ML-r2SCAN meta-GGA predicts that BaSnSb2S6 in R3m has a predicted bandgap of 0.61 eV.

ML-r2SCAN meta-GGA predicts that MgCu$_{3}$Au$_{4}$ in I4/mmm, #139 has a Drude plasma energy ħΩ_p of 7.82 eV.

ML-r2SCAN meta-GGA gives Sr$_{2}$Ga$_{6}$O$_{11}$ in Pnnm, #58 a static k value of 12.8.

ML-HSE06+SOC gives In0.3125Ga0.6875As0.6875P0.3125/In0.375Al0.5Ga0.125P on InP(001) (remark: this method failed a lab check) a ΔE$_{v}$ (In$_{0.3125}$Ga$_{0.6875}$As$_{0.6875}$P$_{0.3125}$ relative to In$_{0.375}$Al$_{0.5}$Ga$_{0.125}$P) of 0.48 eV.